ML-r2SCAN meta-GGA predicts that La2NiAu (space group R-3m, no. 166) has an ε2 at 5 eV excluding the intraband (Drude) term of 5.97.

ML-r2SCAN meta-GGA predicts that Lu5BaGa4 (space group P4/mmm, no. 123) has an ε2 at 5 eV excluding the intraband (Drude) term of 5.36.

ML-r2SCAN meta-GGA gives LaPd2PtAl (space group I4mm, no. 107) an ε2 at 5 eV excluding the intraband (Drude) term of 6.41.

ML-r2SCAN meta-GGA gives La9V12Si12Sn (space group P21, no. 4) an ε2 at 5 eV excluding the intraband (Drude) term of 9.3.

ML-r2SCAN meta-GGA predicts that Gd2As3Ge2 (space group C2/m, no. 12) has an ε2 at 5 eV excluding the intraband (Drude) term of 10.6.

ML-r2SCAN meta-GGA gives Zr5Pb3P (space group P63/mcm, no. 193) an ε2 at 5 eV excluding the intraband (Drude) term of 12.4.

ML-r2SCAN meta-GGA gives GdScS2 (space group R3m, no. 160) an ε2 at 5 eV excluding the intraband (Drude) term of 5.58.

ML-r2SCAN meta-GGA predicts that Mn4Pd15Au (space group P4/mmm, no. 123) has an ε2 at 5 eV excluding the intraband (Drude) term of 5.64.

ML-r2SCAN meta-GGA predicts that Nb14ZnSn (space group Cmmm, no. 65) has an ε2 at 5 eV excluding the intraband (Drude) term of 14.6.

ML-r2SCAN meta-GGA gives PrIr2Si2 (space group I4/mmm, no. 139) an ε2 at 5 eV excluding the intraband (Drude) term of 9.2.

ML-r2SCAN meta-GGA gives BaGaAl2 (space group P63/mmc, no. 194) an ε2 at 5 eV excluding the intraband (Drude) term of 5.26.

ML-r2SCAN meta-GGA gives LaYZnB (space group F-43m, no. 216) an ε2 at 5 eV excluding the intraband (Drude) term of 6.33.

ML-r2SCAN meta-GGA predicts that LaNi3Ga9 (space group C2/m, no. 12) has an ε2 at 5 eV excluding the intraband (Drude) term of 9.5.

ML-r²SCAN+rVV10 predicts that Ca4PO3 (space group Cmmm) has an ε2 at 5 eV excluding the intraband (Drude) term of 2.55.

ML-r2SCAN meta-GGA predicts that LuScCu4 (space group Cm, no. 8) has an ε2 at 5 eV excluding the intraband (Drude) term of 6.72.

ML-r2SCAN meta-GGA gives HfIr7 (space group Fm-3m) an ε2 at 5 eV excluding the intraband (Drude) term of 10.4.

ML-r2SCAN meta-GGA predicts that La3Th3Al4Ni4Ge4 (space group C222, no. 21) has an ε2 at 5 eV excluding the intraband (Drude) term of 9.5.

ML-r2SCAN meta-GGA gives Y2Pd3Ga4 (space group Cmce, no. 64) an ε2 at 5 eV excluding the intraband (Drude) term of 7.76.

ML-r2SCAN meta-GGA predicts that Tl3AsTe2 (space group C2/m) has an ε2 at 5 eV excluding the intraband (Drude) term of 5.32.

ML-r2SCAN meta-GGA gives Pr2Rh3Ge5 (space group Amm2, no. 38) an ε2 at 5 eV excluding the intraband (Drude) term of 10.1.

ML-r2SCAN meta-GGA predicts that IrGeAl4 (space group I41/amd, no. 141) has an ε2 at 5 eV excluding the intraband (Drude) term of 9.7.

ML-r2SCAN meta-GGA gives ThRu4Si4 (space group I41/acd, no. 142) an ε2 at 5 eV excluding the intraband (Drude) term of 11.1.

ML-r2SCAN meta-GGA predicts that PrMo2Si2N (space group P4/mmm, no. 123) has an ε2 at 5 eV excluding the intraband (Drude) term of 10.0.

ML-r2SCAN meta-GGA gives Zr2NCu (space group Amm2, no. 38) an ε2 at 5 eV excluding the intraband (Drude) term of 7.96.